Compound  Space group  Case  Functional  Remark  Result
CsTlGa2Se3  P2/m  (131) surface  ML-r²SCAN+rVV10  -  ionization energy 4.34 eV
W3Pt on amorphous ZrO2 with 2 O/nm² between them  -  -  ML-DFT (r2SCAN)  a learned potential made the glass  unrelaxed work of separation 3.35 J/m²